# Machine-learning estimates for real and hypothetical materials (not simulated directly)

Mo(110) on WB(112) (α-MoB structure) by ML-r2SCAN+rVV10 (remark: this method failed a lab check) => work of separation 5.1 J/m²
monoclinic SrHfGeO5 (space group C2/c) by ML-PBE0 (remark: without LO-TO splitting) => top optical phonon 872 cm⁻¹
trigonal Cd3Te2Se (space group P3m1) by ML-r2SCAN+rVV10 => static permittivity 11
film of cubic MnS(100) on tetragonal Ba3In2O6(001) by ML-r2SCAN+rVV10 with HSE06 band edges => valence offset (film less substrate) 1.8 eV
film of TaNi3 on AlP(110) by ML-DFT-r2SCAN => interface energy 1.0 J/m²
rhombohedral RbYO2 (space group R-3m), Rb_i by ML-DD-RSH-CAM (remark: further charges may be stable) => transition level above valence band (+1/0) 6.5 eV
KCeSe2 (space group P63/mmc) by ML-r2SCAN+rVV10 => mean electron mass 19 electron masses
orthorhombic GaTaO4 (gallium tantalate) (space group Cmmm) by ML-DFT-r2SCAN => hole mass 1.8 m_e
amorphous Ni0.46W0.06Si0.48 by ML-DFT-r2SCAN (remark: a learned potential made the glass; the modulus is about 15% above a fully relaxed glass's) => Young's modulus 158 GPa
monoclinic TiP4O12 (space group C2/c) by ML-DFT-r2SCAN => predicted band gap 3.0 eV
monoclinic La2AgAlS5 (space group Cc) by ML-DFT-r2SCAN => static permittivity 19
trigonal BaNbSbO6 (space group P-31c), Br_O, in the growth that favours it most by ML-r2SCAN with HSE06 band edges (remark: further charges may be stable) => formation energy with Fermi level in mid gap 0.7 eV
ZrO2 with a Mg3Sn overlayer, with 2 O/nm² at the interface by ML-DFT-r2SCAN (remark: a learned potential made the glass; this method failed a lab check) => effective work function 3.5 eV
film of rock-salt KF(100) on zinc-blende AlSb(110) by ML-r2SCAN+rVV10 with HSE06 band edges => valence offset (film less substrate) -5.0 eV
amorphous Ga0.16S0.84 by ML-DFT-HSE06 (remark: a learned potential made the glass) => predicted gap without tail states 2.4 eV
Mg2VPt9 (space group P4/mmm), (111) surface by an ML model of the study of adsorption in HSE06+D4 (starting from r2SCAN's structures) => adsorption energy of H by HSE06+D4 -0.9 eV
orthorhombic Hf2Zn3 (space group Cmce) by ML-DFT-r2SCAN => plasma frequency 3.4 eV
film of Mo on GaN(000-1) by ML-r2SCAN with HSE06 band edges (remark: this method failed a lab check) => electron barrier 1.1 eV
VPd3 on AlGaSb2(110) by ML-DFT-r2SCAN => interface energy -0.3 J/m²
film of cubic GaSb(110) on palmierite-type Ba3V2O8(01-12) by ML-r2SCAN+rVV10 with HSE06 band edges => valence offset (film less substrate) 4.0 eV
amorphous Zr52Mo36Ge12 oxide by ML-DFT-r2SCAN (remark: a learned potential made the glass) => static dielectric constant 16
GaSb–Cd0.875Mg0.125S0.8125Te0.1875 heterointerface (substrate: In0.5625Ga0.4375As(001)) by ML-HSE06+SOC (remark: this method failed a lab check) => hole barrier from the first layer into the second 1.7 eV
monoclinic TaPd (space group P21) by ML-DFT-r2SCAN => plasma frequency 3.9 eV
monolayer WSSe (Se side down) on Au(110) by ML-r2SCAN+rVV10 => unrelaxed work of separation 0.7 J/m²
Al2O3 with a Pt3Sb overlayer by ML-DFT-r2SCAN (remark: a learned potential made the glass) => unrelaxed work of separation 0.5 J/m²
rhombohedral CaMnO3 (calcium manganite) (space group R-3) by ML-DFT-HSE06 => electronic permittivity 4.9
MoSi2O7 (space group I212121) by ML-DFT-r2SCAN => mean linear thermal expansion at 300 K 10 ppm/K
Ag2BeSiSe4 (space group Pmn21) by ML-DFT-r2SCAN => energy of formation -0.4 eV per atom
LaTa3Si (space group I4mm) by ML-DFT-r2SCAN => bulk modulus 119 GPa
monoclinic KPBr4 (space group P21) by ML-DFT-HSE06 => predicted band gap 3.4 eV
SrTiO3–SrGe0.5Hf0.5O3 heterointerface (substrate: SrTiO3(001)) by an ML model of a dielectric-dependent hybrid+SOC (remark: this method failed a lab check) => hole barrier from the first layer into the second 0.8 eV
CaZr3Ti5TeO20 (space group Cmmm) by ML-DFT-HSE06 => predicted band gap 3.5 eV